| Compound | Theory | Remark | Work of separation [J m-2] |
|---|---|---|---|
| 2L-NiCl2O6 | ML-r2SCAN+rVV10 | this method failed a lab check | 0.256 |
| 2L-ZrTeS | ML-r2SCAN+rVV10 | this method failed a lab check | 0.283 |
| 2L-HfNBr | ML-r2SCAN+rVV10 | this method failed a lab check | 0.254 |
| bilayer TaCoSe3 | ML-r2SCAN+rVV10 | this method failed a lab check | 0.323 |
| 2L-TlSiTe3 | ML-r2SCAN+rVV10 | this method failed a lab check | 0.307 |
| bilayer Ca2CuO2Br2 | ML-r2SCAN+rVV10 | this method failed a lab check | 0.274 |
| bilayer MnSb2Te4 | ML-r2SCAN+rVV10 | this method failed a lab check | 0.314 |
| 2L-HfTeSe | ML-r2SCAN+rVV10 | this method failed a lab check | 0.287 |
| 2L-NbOsS4 | ML-r2SCAN+rVV10 | this method failed a lab check | 0.370 |
| 2L-SnTeS | ML-r2SCAN+rVV10 | this method failed a lab check | 0.267 |
| 2L-CsSiTe3 | ML-r2SCAN+rVV10 | this method failed a lab check | 0.262 |
| 2L-As2S2Se | ML-r2SCAN+rVV10 | this method failed a lab check | 0.298 |
| 2L-CrAsSe3 | ML-r2SCAN+rVV10 | this method failed a lab check | 0.307 |
| 2L-La2HBr2 | ML-r2SCAN+rVV10 | this method failed a lab check | 0.234 |
| 2L-Pt6GeTe6 | ML-r2SCAN+rVV10 | this method failed a lab check | 0.630 |
| bilayer MgBi2S4 | ML-r2SCAN+rVV10 | this method failed a lab check | 0.305 |
| 2L-V2GeS2 | ML-r2SCAN+rVV10 | this method failed a lab check | 0.413 |
| 2L-LaOI | ML-r2SCAN+rVV10 | this method failed a lab check | 0.257 |
| 2L-InTlS3 | ML-r2SCAN+rVV10 | this method failed a lab check | 0.328 |
| 2L-ZrTe | ML-r2SCAN+rVV10 | this method failed a lab check | 0.493 |
| 2L-Mn2SbTe2 | ML-r2SCAN+rVV10 | this method failed a lab check | 0.441 |
| 2L-Tl2Te3 | ML-r2SCAN+rVV10 | this method failed a lab check | 0.370 |
| 2L-LaGaTe | ML-r2SCAN+rVV10 | this method failed a lab check | 0.302 |
| 2L-NiI2 | ML-r2SCAN+rVV10 | this method failed a lab check | 0.228 |